Machine-learning estimates, not calculations

When a Fe4N(110)/Ti3AlC2(0001) stack is calculated with estimated r2SCAN+rVV10, the work of interfacial separation is 4.4 J m⁻².
We ran estimated r2SCAN+rVV10 on P63/mmc Ti3SiC2(0001) on F-43m CdS(111)A (remark: this method failed a lab check: work of separation) and found that its work of interfacial separation is 3.6 J m⁻².
When an YRh2(110)/rhombohedral LaAlO3(10-14) stack is calculated with estimated r2SCAN+rVV10 (remark: this method failed a lab check: work of separation), the work of interfacial separation is 1.9 J m⁻².
When an AuSn4(010)/V2B3(010) stack is calculated with estimated r2SCAN+rVV10, the work of interfacial separation is 3.1 J m⁻².
When a TiSi2(010) [Fddd]/In4Sn3O12(001) stack is calculated with estimated r2SCAN+rVV10 (remark: this method failed a lab check: work of separation), the work of interfacial separation is 2.5 J m⁻².
When a W2C(101)/CaH2(001) stack is calculated with estimated r2SCAN+rVV10 (remark: this method failed a lab check: work of separation), the work of interfacial separation is 2.7 J m⁻².
When Ga(010) on TaN-ended TaN(0001) (ε-TaN structure) is calculated with estimated r2SCAN+rVV10 (remark: this method has passed no lab check, and failed one on pairs that react), the work of separation (WoS) is 1.6 J m⁻².
When Pmmn Ag3Sn(001) on Pnma TiB(101) is calculated with estimated r2SCAN+rVV10, the work of interfacial separation is 3.1 J m⁻².
We ran estimated r2SCAN+rVV10 on a NiB(110)/Zr3AlN(021) stack and found that its work of interfacial separation is 4.5 J m⁻².
When a Fe2O3(10-11)/CdAs2O6(10-12) stack is calculated with estimated r2SCAN+rVV10, the work of interfacial separation is 0.8 J m⁻².
We ran estimated r2SCAN+rVV10 on a hexagonal C(0001)/NbSb2(20-1) stack and found that its work of interfacial separation is 0.4 J m⁻².
We ran estimated r2SCAN+rVV10 on a Cs(100)/Sc2C(0001) stack and found that its work of interfacial separation is 0.6 J m⁻².
When a MoC(11-20)/As(0001) stack is calculated with estimated r2SCAN+rVV10, the work of interfacial separation is 1.7 J m⁻².
When an YZn(111)/Ti3AlC(111) stack is calculated with estimated r2SCAN+rVV10, the work of interfacial separation is 3.1 J m⁻².
When an ErMg(111)/NbRh3(100) stack is calculated with estimated r2SCAN+rVV10, the work of interfacial separation is 4.1 J m⁻².
When Fm-3m TiN(100) on R-3m KPrTe2(10-14) is calculated with estimated r2SCAN+rVV10 (remark: this method failed a lab check: work of separation), the work of interfacial separation is 0.6 J m⁻².
When a FePt(001)/MoB2(01-12) stack is calculated with estimated r2SCAN+rVV10, the work of interfacial separation is 4.2 J m⁻².
When a Ti6Ge5(110)/MnIr(101) stack is calculated with estimated r2SCAN+rVV10, the work of interfacial separation is 3.8 J m⁻².
We ran estimated r2SCAN+rVV10 on a PbClF(001)/CsF(100) stack and found that its work of interfacial separation is 0.2 J m⁻².
When Pm-3m LaMg(110) on Pnma Ni2Ge(101) is calculated with estimated r2SCAN+rVV10, the work of interfacial separation is 2.8 J m⁻².
We ran estimated r2SCAN+rVV10 on an Ag2F(10-10)/TaSb2(10-1) stack and found that its work of interfacial separation is 1 J m⁻².
When a Cu(100)/BiOF(001) stack is calculated with estimated r2SCAN+rVV10 (remark: this method failed a lab check: work of separation), the work of interfacial separation is 0.7 J m⁻².
We ran estimated r2SCAN+rVV10 on Fm-3m RbF(100) on F-43m ZnSe(110) and found that its work of interfacial separation is 0.2 J m⁻².
When a Ta2Se3(10-1)/SrAg5(11-21) stack is calculated with estimated r2SCAN+rVV10, the work of interfacial separation is 1 J m⁻².
We ran estimated r2SCAN+rVV10 on a Fe(110)/Ca-terminated CaSnO3(010) (orthorhombic perovskite structure) stack (remark: this method failed a lab check: a work of adhesion's change between two substrates) and found that its work of separation (WoS) is 1.2 J m⁻².
We ran estimated r2SCAN+rVV10 on a Cr2AlC(10-10)/MnO2(100) stack (remark: this method failed a lab check: work of separation) and found that its work of interfacial separation is 2.2 J m⁻².
When a MoSi2(110)/AlP(110) stack is calculated with estimated r2SCAN+rVV10 (remark: this method failed a lab check: work of separation), the work of interfacial separation is 1.7 J m⁻².
We ran estimated r2SCAN+rVV10 on an YbIn(111)/LaPd3(111) stack and found that its work of interfacial separation is 2.4 J m⁻².
We ran estimated r2SCAN+rVV10 on a RbN3(100)/SrTa2O6(101) stack and found that its work of interfacial separation is 0.7 J m⁻².
We ran estimated r2SCAN+rVV10 on a GdTaO4(010)/Cu2HgSiSe4(010) stack and found that its work of interfacial separation is 0.3 J m⁻².
We ran estimated r2SCAN+rVV10 on a LaSe(100)/Lu(10-10) stack and found that its work of interfacial separation is 1.5 J m⁻².
When a RbAlF4(100)/ZnGeN2(100) stack is calculated with estimated r2SCAN+rVV10, the work of interfacial separation is 1 J m⁻².